# Properties predicted by machine learning for real and hypothetical materials

FeSnAsO6 (P-31c) | ML-r²SCAN | effective mass of holes in the a–b plane: 5.3 m_0
monoclinic C22H18Co8Zn (C2) | ML-HSE06 | estimated lowest direct bandgap: 2.34 eV
Al2CoNiSn (Cmmm) | ML-r²SCAN | absorptive part of the interband relative permittivity at 1.25 eV: 21.8
Ba5Pd6Sn6 (Im-3m) | ML-r²SCAN | lowest plasmon energy: 10.5 eV